Surrogate-model predictions

With ML-HSE06, we obtain for Ge occupying one Al site immediately neighbouring a single O interstitial in θ-Al2O3 a neutral-state association energy of 2.54 eV.

Calculations on La at a Ga site next to a N atom occupying an O site in β-Ga2O3 with ML-predicted HSE06 yield a fixed-charge binding energy (q = -1) of -0.33 eV.

Calculations on a potassium atom at an interstitial site beside titanium on the hafnium site in monoclinic HfO2 with estimated HSE06 yield a pair binding energy (Ti_Hf(+1) + K_i(+1) → Ti_Hf–K_i(+2)) of 0.36 eV.

Calculations on interstitial Ni beside In at a Ca site in CaF2 in Fm-3m with surrogate HSE06 yield a pair binding energy at total charge +1 of 0.52 eV.

Calculations on substitutional Al on the Si site next to substitutional Na on the Si site in alpha-quartz SiO2 in P3221 with ML-HSE06 yield a binding energy (positive if they attract) (between neutral defects) of 2.11 eV.

Calculations on Nb replacing a Si atom paired with Sr in place of one Si atom in hafnon, HfSiO4 with surrogate HSE06 yield a binding energy with pair and constituents neutral of 3.42 eV.

Calculations on interstitial H adjacent to the Ba-on-Y substitution in cubic Y2O3 in Ia-3 with surrogate HSE06 yield a reaction energy gain for Ba_Y(-1) + H_i(-1) → Ba_Y–H_i(-2) of -0.14 eV.

Calculations on tantalum replacing an indium atom paired with an arsenic vacancy in In0.5Ga0.5As, with In and Ga in alternate (001) planes (the real alloy is mostly random) with ML-HSE06 yield a fixed-charge binding energy for Ta_In(+1) + v_As(+1) → Ta_In–v_As(+2) of -0.14 eV.

Calculations on the Co_i-N_i pair in c-Si with ML-HSE06 yield a binding energy of the pair in charge state 0 of 1.56 eV.

With estimated HSE06, we obtain for Ga on Si's site next to interstitial Cl in 4H-SiC an energy lowering upon pairing, Ga_Si(-1) + Cl_i(+1) → Ga_Si–Cl_i(0) of 0.83 eV.

With estimated HSE06, we obtain for an oxygen atom occupying a titanium site paired with an oxygen vacancy in anatase TiO2 in I41/amd a fixed-charge binding energy (q = +2) of 0.82 eV.

With estimated HSE06, we obtain for the F_Ge-P_Ge complex in zinc-blende SiGe (an ordered alloy) a pair binding energy for a Fermi level at the conduction band's bottom of 0.99 eV.

Calculations on a Ca_Ga substitution paired with a nickel interstitial in wurtzite GaN in P63mc with surrogate HSE06 yield a binding energy (attraction positive) for Ca_Ga(-1) + Ni_i(+1) → Ca_Ga–Ni_i(0) of 0.9 eV.

Calculations on As on Sr's site next to La on Ti's site in antiferrodistortive SrTiO3 with ML-HSE06 yield a binding energy (positive if they attract) (As_Sr(+3) + La_Ti(-1) → As_Sr–La_Ti(+2)) of 0.62 eV.

Calculations on the Ga_S-N_S pair in bulk 2H-MoS2 with surrogate HSE06 yield a binding energy (positive if they attract) (Ga_S(0) + N_S(-1) → Ga_S–N_S(-1)) of 0.5 eV.

Calculations on the Al_Mg-F_i complex in rock-salt MgO with estimated HSE06 yield a binding energy associated with Al_Mg(+1) + F_i(0) → Al_Mg–F_i(+1) of 0.13 eV.